Source of all values: a machine-learned model estimating the named method's output, not calculations or measurements. Some random noise has been added.

The short answer is that the ML-estimated HSE06 pair binding energy for the 1NN complex of In at a site normally held by Si with Sn substituting for Ge in SiGe, ordered as zinc blende (the real alloy is random) (remark: all defects neutral) is 0.0 eV.
Method: ML-estimated HSE06; property: overall binding energy; structure: a single Mg2As2V defect in silicon (remark: all defects neutral); value: 7.3 eV.
Going by ML-estimated HSE06, the trap binding energy (last interstitial only, all species neutral, positive if trapped) for interstitial Na attached to the vacancy-centred S4V cluster in Si (Fd-3m) should be 2.3 eV.
Within the ML-estimated HSE06 approximation, the interstitial trapping energy for the Fe interstitial trapped by a vacancy decorated with three Ga on adjacent substitutional sites in Ge (remark: all defects neutral) takes the value about 2.6 eV.
For the overall cluster binding energy (all species neutral, positive when more stable than the fully separated parts) of the BiMg2V complex in germanium, ML-estimated HSE06 yields 4.53 eV.
The ML-estimated HSE06 number for the binding energy of the added interstitial of the Bi4V cluster in Ge with one Pt atom in an interstitial position attached (remark: all defects neutral) is 0.8 eV.
Going by ML-estimated HSE06, the interstitial binding energy (relative to the existing neutral cluster and a distant neutral interstitial, positive if bound) for one W atom in an interstitial position attached to a vacancy decorated with four Bi on adjacent substitutional sites in Si should be 0.6 eV.
The ML-estimated HSE06 defect-defect binding energy for O occupying one Si site next to substitutional Sc on the Si site in SiGe (F-43m) (remark: all defects neutral) is about 2.14 eV.
As for the nearest-neighbour configuration of O at a site normally held by Ge and substitutional Mn on the Ge site in germanium, the pair dissociation energy (energy needed to split the neutral pair into isolated neutral defects) with ML-estimated HSE06 comes out at about 1.9 eV.
Note that the ML-estimated HSE06 pairing energy (isolated neutral defects minus neutral pair, positive if bound) for substitutional Hf on the Si site with the La-on-Ge substitution as its nearest neighbour in SiGe, ordered as zinc blende (the real alloy is random) is 2.56 eV.
Evaluating the capture energy (drop in energy on adding one neutral interstitial to the neutral cluster) for an interstitial Ru atom held at a vacant site bordered by four B in substitutional positions in germanium with ML-estimated HSE06 gives 3.8 eV.
ML-estimated HSE06 predicts the stepwise interstitial binding energy for the Co_i defect attached to a dopant-vacancy complex of composition Ge4V in Si (remark: all defects neutral) to be 3.6 eV.
We consider the vacancy-dopant cluster Bi2S2V in Ge, for which the ML-estimated HSE06 overall cluster binding energy (all species neutral, positive when more stable than the fully separated parts) is 7.85 eV.
The ML-estimated HSE06 neutral complex binding energy for a pair of adjacent defects in SiGe, ordered as zinc blende (the real alloy is random) comprising substitutional In on the Si site and Ba occupying one Si site is 0.55 eV.
